# Learned estimates of DFT results for possibly hypothetical materials (not simulated directly)

Task: estimate the ML-r2SCAN with HSE06 band edges result for the GaN(0001)–YIn interface (remark: this method failed a lab check).
Answer: barrier height ΦBn 0.97 eV

Task: estimate the ML-r2SCAN with HSE06 band edges result for the ZnO(10-10)–ScSi interface (remark: this method failed a lab check).
Answer: barrier height ΦBn -0.28 eV

Task: estimate the ML-r2SCAN with HSE06 band edges result for the Si(110)–YRh5 interface (remark: this method failed a lab check).
Answer: barrier height ΦBn 0.58 eV

Task: estimate the ML-r2SCAN with HSE06 band edges result for the α-Ga2O3(0001)–PdZn interface (remark: this method failed a lab check).
Answer: barrier height ΦBn 1.36 eV

Q: What does ML-r2SCAN with HSE06 band edges give for the CdS(0001)–CoGa3 interface (remark: this method failed a lab check)?
A: The barrier height ΦBn is 0.15 eV.

Task: estimate the ML-r2SCAN with HSE06 band edges result for the F-terminated diamond(110)–Hf2Cu interface (remark: this method failed a lab check).
Answer: barrier height ΦBn 0.91 eV

Task: estimate the ML-r2SCAN with HSE06 band edges result for Zr6FeAl2 on Cd2SeTe(110) (remark: this method failed a lab check).
Answer: barrier height ΦBn -0.34 eV

Q: What does ML-r2SCAN with HSE06 band edges give for the AlN(0001)–ZrRu interface (remark: this method failed a lab check)?
A: The barrier height ΦBn is 2.52 eV.

Task: estimate the ML-r2SCAN with HSE06 band edges result for the Si(110)–Mo2N interface, with Ge segregation (remark: this method failed a lab check).
Answer: barrier height ΦBn 0.51 eV

Q: What does ML-r2SCAN with HSE06 band edges give for TiCu on 6H-SiC(0001) (remark: this method failed a lab check)?
A: The barrier height ΦBn is 0.94 eV.

Q: What does ML-r2SCAN with HSE06 band edges give for the Si(001)–Zn2Si interface, with O segregation (remark: this method failed a lab check)?
A: The barrier height ΦBn is 0.50 eV.

Task: estimate the ML-r2SCAN with HSE06 band edges result for TiB on AlGaN2(10-10) (remark: this method failed a lab check).
Answer: barrier height ΦBn 1.51 eV

Task: estimate the ML-r2SCAN with HSE06 band edges result for ScCu on InGaAs2(001) (remark: this method failed a lab check).
Answer: barrier height ΦBn -0.34 eV

Q: What does ML-r2SCAN with HSE06 band edges give for the InGaP2(001)–Mo2N interface (remark: this method failed a lab check)?
A: The barrier height ΦBn is 0.82 eV.

Q: What does ML-r2SCAN with HSE06 band edges give for the O-terminated diamond(001)–Pt5Ga3 interface (remark: this method failed a lab check)?
A: The barrier height ΦBn is 3.03 eV.

Task: estimate the ML-r2SCAN with HSE06 band edges result for the H-terminated diamond(110)–Y2C interface (remark: this method failed a lab check).
Answer: barrier height ΦBn 3.93 eV

Q: What does ML-r2SCAN with HSE06 band edges give for the 6H-SiC(0001)–ZrOs interface (remark: this method failed a lab check)?
A: The barrier height ΦBn is 1.09 eV.

Q: What does ML-r2SCAN with HSE06 band edges give for Sm on ZnO(0001) (remark: this method failed a lab check; 4f levels left out)?
A: The barrier height ΦBn is 0.01 eV.

Task: estimate the ML-r2SCAN with HSE06 band edges result for the diamond(111)–Re3B interface (remark: this method failed a lab check).
Answer: barrier height ΦBn 4.36 eV

Task: estimate the ML-r2SCAN with HSE06 band edges result for the AlGaN2(0001)–CaAg interface (remark: this method failed a lab check).
Answer: barrier height ΦBn 1.45 eV

Q: What does ML-r2SCAN with HSE06 band edges give for the Si(001)–Hf5Ga3 interface (remark: this method failed a lab check)?
A: The barrier height ΦBn is 0.28 eV.

Task: estimate the ML-r2SCAN with HSE06 band edges result for VAu2 on InAlAs2(110) (remark: this method failed a lab check).
Answer: barrier height ΦBn 0.66 eV

Q: What does ML-r2SCAN with HSE06 band edges give for the In2AsP(001)–YRh interface (remark: this method failed a lab check)?
A: The barrier height ΦBn is -0.33 eV.

Q: What does ML-r2SCAN with HSE06 band edges give for the GaP(001)–Ti2Ga3 interface (remark: this method failed a lab check)?
A: The barrier height ΦBn is 1.07 eV.

Q: What does ML-r2SCAN with HSE06 band edges give for the Si(110)–ScAg4 interface (remark: this method failed a lab check)?
A: The barrier height ΦBn is 0.38 eV.

Q: What does ML-r2SCAN with HSE06 band edges give for the Si(111)–PtGe2 interface (remark: this method failed a lab check)?
A: The barrier height ΦBn is 0.75 eV.

Q: What does ML-r2SCAN with HSE06 band edges give for the Ge(110)–CuAl2 interface (remark: this method failed a lab check)?
A: The barrier height ΦBn is 0.60 eV.

Q: What does ML-r2SCAN with HSE06 band edges give for V3Pd on BP(110) (remark: this method failed a lab check)?
A: The barrier height ΦBn is 1.18 eV.

Task: estimate the ML-r2SCAN with HSE06 band edges result for YB12 on SiGe(110) (remark: this method failed a lab check).
Answer: barrier height ΦBn 0.64 eV

Q: What does ML-r2SCAN with HSE06 band edges give for the CdS(10-10)–TiSi interface (remark: this method failed a lab check)?
A: The barrier height ΦBn is 0.15 eV.

Task: estimate the ML-r2SCAN with HSE06 band edges result for the N-terminated diamond(001)–NbPd3 interface (remark: this method failed a lab check).
Answer: barrier height ΦBn 3.34 eV

Q: What does ML-r2SCAN with HSE06 band edges give for the diamond(111)–LaSe interface (remark: this method failed a lab check)?
A: The barrier height ΦBn is 3.91 eV.